Rough figures, taken from calculations and perturbed at random

[approximate r²SCAN] Ti in P63/mmc, C migration by the interstitial mechanism, hcp: 2D migration barrier in the (0 0 1) plane = 2.03 eV
[approximate r²SCAN] fcc aluminum in Fm-3m, hydrogen hopping between interstitial positions: migration barrier for 3D diffusion = 0.23 eV
[approximate r²SCAN] fluorite-type nickel disilicide in Fm-3m, palladium–vacancy pair moving on the nickel sublattice (remark: In r2SCAN the search met a form with two or more host atoms on other elements' sites, 2.0 eV under the path's top): migration barrier for 3D diffusion = 3.05 eV
[approximate HSE] zinc-blende gallium phosphide in F-43m, lithium hopping between interstitial positions, 1+ charge state: migration barrier for 3D diffusion = 0.78 eV
[approximate HSE] β-gallium oxide in C2/m, phosphorus hopping between interstitial positions, 3+ charge state: migration energy along [0 1 0] = 1.63 eV
[approximate r²SCAN] Sc2O3 in Ia-3, Pt migration by the interstitial mechanism, bixbyite, charge +2: migration barrier for 3D diffusion = 1.17 eV
[approximate HSE] zinc-blende cadmium telluride in F-43m, chlorine–vacancy pair moving on the tellurium sublattice, 3+ charge state (remark: The guest and the vacancy have formal charges of one sign, so they may repel, and be kept together only by the definition; The lowest form's or the saddle's largest moves, in the smaller cell and then in HSE06, add up to over 0.8 Å, so HSE06's value is less sure): migration barrier for 3D diffusion = 0.76 eV
[approximate r²SCAN] MgO in Fm-3m, Hf migration by the interstitial mechanism, rock-salt, charge +2, unpaired electrons: 2 (remark: If the spin changes on the way, to 0 unpaired electrons, the barrier in r2SCAN could be as low as 0.82 eV; If the spin changes on the way, to 0 unpaired electrons, the barrier in HSE06 could be as low as 0.78 eV): migration barrier for 3D diffusion = 1.7 eV
[approximate r²SCAN] zinc-blende boron arsenide in F-43m, sulfur hopping between interstitial positions, neutral charge state: migration barrier for 3D diffusion = 1.42 eV
[approximate HSE] ordered crystalline IGZO in P2/m, germanium hopping between interstitial positions, 2+ charge state: migration energy along [0 1 0] = 1.81 eV
[approximate HSE] α-quartz silica in P3221, carbon hopping between interstitial positions, neutral charge state (remark: The r2SCAN search in 72 sites also met a path whose top is at only about 2.5 eV; The lowest form's or the saddle's largest moves, in the smaller cell and then in HSE06, add up to over 0.8 Å, so HSE06's value is less sure): migration barrier for 3D diffusion = 3.44 eV
[approximate r²SCAN] LaAlO3 in R-3c, Fe migration by the interstitial mechanism, rhombohedral, charge +3, unpaired electrons: 3: migration energy along [1 2 -1] = 2.05 eV